Machine-learning estimates, not calculations

PtAl (111) [P2_13] deposited on NiSi2 (111) [Fm-3m] | ML-r²SCAN+rVV10 | work of separation: 3.52 J/m²